Machine-learning estimates, not calculations

R3̄m SnSb₂Te₄(0001) on R3̄c Fe₂O₃(0001) / surrogate r2SCAN+rVV10 / work of separation W_sep: 0.51 J/m2
R3̄m LiPb(112̄0) on Im3̄m K(110) / surrogate r2SCAN+rVV10 / work of separation W_sep: 0.61 J/m2
P42/mnm TiO2(110) on Fm-3m HfO2(110) / surrogate r2SCAN+rVV10 / work of separation W_sep: 1.52 J/m2
C2/m SrBi₂O₄(100) on R3̄m KTbS₂(101̄4) / surrogate r2SCAN+rVV10 / work of separation W_sep: 0.32 J/m2
Fd3̄m LaRh₂(111) on F4̄3m GaN(111)A / surrogate r2SCAN+rVV10 (remark: this method failed a lab check: work of separation) / work of separation W_sep: 2.98 J/m2
P3̄m1 Co₂AlSi₂(011̄1) on Im3̄m Fe(100) / surrogate r2SCAN+rVV10 / work of separation W_sep: 3.81 J/m2
Pnma Cr₃C₂(001) on P4₁2₁2 MgAs₄(100) / surrogate r2SCAN+rVV10 (remark: this method failed a lab check: work of separation) / work of separation W_sep: 2.52 J/m2
Fm3̄m TiN(100) on R3̄m Ca₂AsI(101̄4) / surrogate r2SCAN+rVV10 (remark: this method failed a lab check: work of separation) / work of separation W_sep: 0.65 J/m2
Pmmn Cu₃Al(021) on Pm3̄m RuAl(100) / surrogate r2SCAN+rVV10 / work of separation W_sep: 4.27 J/m2
Fm-3m Ir(100) on I4/mcm SrS2(112) / surrogate r2SCAN+rVV10 (remark: this method failed a lab check: work of separation) / work of separation W_sep: 2.61 J/m2
I4̄2d ZnGeP₂(100) on Fm3̄m KF(100) / surrogate r2SCAN+rVV10 / work of separation W_sep: 0.23 J/m2
Ni(001) on NiSi2(110) (fluorite structure) / surrogate r2SCAN+rVV10 (remark: this method has passed no lab check, and failed one on pairs that react) / work of separation W_sep: 4.22 J/m2
Fm3̄m CoSi₂(111) on R3̄m NaScO₂(101̄4) / surrogate r2SCAN+rVV10 (remark: this method failed a lab check: work of separation) / work of separation W_sep: 1.01 J/m2
film of Ag(001) on orthorhombic perovskite-structured YAlO₃(100) / surrogate r2SCAN+rVV10 (remark: this method failed a lab check: a work of adhesion's change between two substrates) / work of separation W_sep: 0.93 J/m2
P6₂22 TaGe₂(101̄0) on P2₁3 OsSi(110) / surrogate r2SCAN+rVV10 (remark: this method failed a lab check: work of separation) / work of separation W_sep: 3.55 J/m2
R-3m PdCoO2(0001) on Pm-3n Nb3Ge(111) / surrogate r2SCAN+rVV10 / work of separation W_sep: 5.1 J/m2
film of Ba(110) on FeB-structured HfSi(111) / surrogate r2SCAN+rVV10 (remark: this method has passed no lab check, and failed one on pairs that react) / work of separation W_sep: 1.59 J/m2
P6₃/mmc MoTe₂(0001) on P3̄m1 BaMg₂Bi₂(0001) / surrogate r2SCAN+rVV10 / work of separation W_sep: 0.36 J/m2
Pm3̄m NbRh₃(110) on Pm3̄m VIr₃(100) / surrogate r2SCAN+rVV10 / work of separation W_sep: 5.51 J/m2
P6/mmm LaZn₅(0001) on P6̄m2 LiPd(0001) / surrogate r2SCAN+rVV10 / work of separation W_sep: 3.16 J/m2
P6/mmm YbSi₂(112̄0) on P4/nmm LaOF(101) / surrogate r2SCAN+rVV10 (remark: this method failed a lab check: work of separation) / work of separation W_sep: 1.18 J/m2
film of CuPd(110) on cubic perovskite-structured SrVO₃(110) / surrogate r2SCAN+rVV10 (remark: this method has passed no lab check, and failed one on pairs that react) / work of separation W_sep: 1.29 J/m2
P4₂/mnm MgSb₂O₆(001) on Ibam Ba₂ZnAs₂(010) / surrogate r2SCAN+rVV10 / work of separation W_sep: 2.18 J/m2
Pm-3m NdZn(110) on Fd-3m LaRu2(110) / surrogate r2SCAN+rVV10 / work of separation W_sep: 3.34 J/m2